We used a machine-learned model to estimate what the named method would give for every value below; these are not calculations or measurements. Some random noise has been added.

The predicted relaxed work of separation (cost per unit area of detaching the film, with the impurity on the more favourable face) for the Os (0001)/Ni2Si (210) (Co2Si type) junction incorporating a sheet density of 1.0e15 H atoms per cm² (remark: this method has passed no lab check, and failed one on pairs that react), using ML-r2SCAN+rVV10, is about 3.03 J m⁻².
Modelling a defect pair of an O vacancy defect and a substitutional Ge impurity at the Hf site in ordered Hf0.5Zr0.5O2 (Pc, ordered alloy phase) with ML-DFT-HSE06, one finds that the binding energy (positive if they attract) (between neutral defects) is 0.30 eV.
Using ML-DFT-HSE06, we find that the binding energy of the complex (neutral pair from neutral constituents, positive if bound) for the Li$_\text{i}$–Ru$_\text{Si}$ center in zinc-blende Si$_{0.5}$Ge$_{0.5}$ (chemically ordered alloy) is about 1.3 eV.
For the vanadium interstitial attached to a monovacancy with three Sb substituted in its first shell in elemental silicon, the interstitial binding energy (relative to the existing neutral cluster and a distant neutral interstitial, positive if bound) at the ML-DFT-HSE06 level of theory is 1.8 eV.
Evaluating the work of adhesion (energy per area to part the interface into relaxed surfaces, leaving the impurity where the energy is lower) for TiN (001) on MoB (112) (α-MoB type) with an amount of N equivalent to 0.39 ML trapped beneath the film (remark: not checked against measurements) with ML-DFT-r2SCAN gives 1.2 J m⁻².
